Estimated by a model fitted to DFT

Within surrogate r²SCAN+rVV10, P42/ncm AuBr(001) on Cmce Ba2PdF6(100) is found to have a work of separation per unit area of 0.17 J/m². P4/nmm LaOBr(001) on Cmc21 BaMgF4(010) was studied in surrogate r²SCAN+rVV10, where its work of separation per unit area equals 0.36 J/m². P4/mbm Ta3B2(111) on I-42d CdGeAs2(110) was studied in surrogate r²SCAN+rVV10 (remark: this method failed a lab check: work of separation), where its work of separation per unit area equals 2.88 J/m². Within surrogate r²SCAN+rVV10, I41md NbP(001) on Fm-3m Cu(110) is found to have a work of separation per unit area of 3.8 J/m². Within surrogate r²SCAN+rVV10, Ti8C5(01-12) (R-3m) covered by Ir3Ge7(100) (Im-3m) is found to have a work of separation per unit area of 3.11 J/m². Within surrogate r²SCAN+rVV10, Cu2ZnSnSe4(100) (I-4) covered by LaAsTe(001) (Pnma) is found to have a work of separation per unit area of 1.04 J/m². PtAs2(100) (Pa-3) covered by Rb2P3(111) (Fmmm) was studied in surrogate r²SCAN+rVV10, where its work of separation per unit area equals 0.75 J/m². Pt3Si(10-1) (C2/m) covered by HoS(100) (Fm-3m) was studied in surrogate r²SCAN+rVV10, where its work of separation per unit area equals 2.29 J/m². Within surrogate r²SCAN+rVV10, Fe3C(010) (Pnma) covered by V2C(010) (Pbcn) is found to have a work of separation per unit area of 5.31 J/m². Ba2Bi2O5(10-1) (P21/c) covered by LiZn(111) (Fd-3m) was studied in surrogate r²SCAN+rVV10 (remark: this method failed a lab check: work of separation), where its work of separation per unit area equals 1.14 J/m². Within surrogate r²SCAN+rVV10, Pr2O2S(0001) (P-3m1) covered by BeS(100) (F-43m) is found to have a work of separation per unit area of 1.44 J/m². ZrAl3(001) (I4/mmm) covered by LuPd(110) (Pm-3m) was studied in surrogate r²SCAN+rVV10, where its work of separation per unit area equals 2.68 J/m². Within surrogate r²SCAN+rVV10, Pm-3m SrHg(110) on P63/mmc MoS2(0001) (remark: this method failed a lab check: work of separation) is found to have a work of separation per unit area of 1.02 J/m². RbI(100) (Fm-3m) covered by CeO2(110) (Fm-3m) was studied in surrogate r²SCAN+rVV10, where its work of separation per unit area equals 0.35 J/m². PdHg(101) (P4/mmm) covered by CuS(0001) (P63/mmc) was studied in surrogate r²SCAN+rVV10, where its work of separation per unit area equals 1.44 J/m². Within surrogate r²SCAN+rVV10, TiSb2(101) (I4/mcm) covered by WSi2(101) (I4/mmm) is found to have a work of separation per unit area of 2.1 J/m².